Machine-learning estimates, not calculations

- monoclinic HfO2, Sn_Hf substitutional defect adjacent to a single Hf interstitial: surrogate HSE06 (remark: shallow levels aren't counted) ε(-1/-2) − E_V 5.26 eV
- 4H-SiC, nearest-neighbour pair of C at a site normally held by Si and one Zn atom in place of a host C atom: estimated HSE06 fixed-charge binding energy for C_Si(0) + Zn_C(+1) → C_Si–Zn_C(+1) 2.18 eV
- α-Al2O3, substitutional Sb on the Al sublattice beside La replacing an Al atom: ML-HSE06 (remark: shallow levels aren't counted) E_C − ε(0/-2) 1.31 eV
- m-zirconium(IV) oxide, complex formed by a substitutional Y impurity at the Zr site and the vanadium interstitial: ML-predicted HSE06 hybrid DFT pairing energy (positive if bound) for Y_Zr⁻¹ + vanadium_i⁺¹ ⇌ (Y_Zr-vanadium_i)⁰ 0.42 eV